Values estimated by a neural network for real and hypothetical materials.

compound  theory  remark  result
Pr2O3(0001) (P-3m1)/Na2HgO2(110) (I4/mmm) heterostructure  ML-r2SCAN+rVV10 with HSE06 band edges  4f levels left out  valence band lineup (Pr2O3 measured from Na2HgO2) 0.32 eV
BaTe2(101) (I4/mcm)/GeO2(101) (P42/mnm) heterostructure  ML-r2SCAN+rVV10 with HSE06 band edges  -  valence band lineup (BaTe2 measured from GeO2) 2.98 eV